Properties predicted by machine learning for possibly hypothetical materials

Task: estimate the ML-r2SCAN result for Sc3Ga3CuPd6 intermetallic (Ccce).
Answer: stiffness coefficient c11 187 GPa

Task: estimate the ML-r2SCAN result for Zn3Ga (Pmmn).
Answer: stiffness coefficient c11 121 GPa

Task: estimate the ML-r2SCAN result for Sc3RuAu2Zn3 intermetallic (P-62m).
Answer: stiffness coefficient c11 165 GPa

Q: What does ML-r2SCAN give for CoCu2Ag2RhAu2 (Cm)?
A: The stiffness coefficient c11 is 214 GPa.

Q: What does ML-r2SCAN give for Zr4Mn3Sn9Ru4 intermetallic (P1)?
A: The stiffness coefficient c11 is 187 GPa.

Task: estimate the ML-r2SCAN result for Al3 Gd1 Sn12 Ta3 Ti3 (P-3).
Answer: stiffness coefficient c11 184 GPa

Task: estimate the ML-r2SCAN result for BiYPo (P1).
Answer: stiffness coefficient c11 80 GPa

Q: What does ML-r2SCAN give for Ba3 Ge1 O22 Pr2 Ra5 W3 (P-421m)?
A: The stiffness coefficient c11 is 197 GPa.

Q: What does ML-r2SCAN give for La6YIn6Ge5Ir3 (I4/mmm)?
A: The stiffness coefficient c11 is 132 GPa.

Q: What does ML-r2SCAN give for the yttrium barium silicide YBaSi3 (P63/mmc)?
A: The stiffness coefficient c11 is 116 GPa.

Task: estimate the ML-r2SCAN result for the strontium niobium sulfide Sr3Nb2S8 (R-3m).
Answer: stiffness coefficient c11 60 GPa

Task: estimate the ML-r2SCAN result for PtAg intermetallic (Immm).
Answer: stiffness coefficient c11 281 GPa

Q: What does ML-r2SCAN give for Sr3YSc2Al4Ga8 (P-4m2)?
A: The stiffness coefficient c11 is 106 GPa.

Task: estimate the ML-r2SCAN result for Cu4 Ga2 Ni1 S8 V1 (I-42m).
Answer: stiffness coefficient c11 116 GPa

Q: What does ML-r2SCAN give for Ga8Co3NiGe (Immm)?
A: The stiffness coefficient c11 is 195 GPa.

Task: estimate the ML-r2SCAN result for CsIn4Ga3 intermetallic (P4/mmm).
Answer: stiffness coefficient c11 59 GPa

Task: estimate the ML-r²SCAN+rVV10 result for Br1 Ra3 Se4 Y1 (I4/mcm).
Answer: stiffness coefficient c11 68 GPa

Q: What does ML-r2SCAN give for the strontium sodium aluminum selenide SrNa2AlSe4 (I222)?
A: The stiffness coefficient c11 is 63 GPa.

Task: estimate the ML-r2SCAN result for Sc2SiRu (P4/mmm).
Answer: stiffness coefficient c11 208 GPa

Q: What does ML-r2SCAN give for Y2IrSn4 intermetallic (Amm2)?
A: The stiffness coefficient c11 is 119 GPa.

Task: estimate the ML-r2SCAN result for Co3 Pb6 Pt15 Si3 Y10 (Cm).
Answer: stiffness coefficient c11 170 GPa

Task: estimate the ML-r2SCAN result for SmCr4Al8 intermetallic (I4/mmm).
Answer: stiffness coefficient c11 227 GPa

Task: estimate the ML-r2SCAN result for Sr2CaAl2Mn2 intermetallic (Immm).
Answer: stiffness coefficient c11 61 GPa

Q: What does ML-r2SCAN give for Cu3 Ge1 K1 La4 S11 (C2/m)?
A: The stiffness coefficient c11 is 95 GPa.